These calculated values have been blurred a little, so none is exact

cuprite (Cu2O), N on O's site | approximate HSE06 | position of the +1/0 level above the VBM 0.21 eV
zircon, ZrSiO4, vacancy on the O sublattice directly beside the Al_Si substitutional defect | approximate HSE06 | (-1/-2) level measured from the valence band maximum 6.36 eV
bulk 2H-MoS2, V_Mo vacancy beside substitutional W on the Mo sublattice | approximate HSE06 | 0/-1 ionization level above the VBM 0.11 eV
baddeleyite-type HfO2, Al on Hf's site next to Lu on Hf's site | approximate HSE06 (remark: the host may rearrange around Al_Hf–Lu_Hf(0)) | binding energy (attraction positive) for Al_Hf(0) + Lu_Hf(0) → Al_Hf–Lu_Hf(0) 1.07 eV